{"compound": "monoclinic Sc12SiGe2Te9", "space_group": "C2/m", "method": "ML-r²SCAN+rVV10", "compression modulus [GPa]": 68}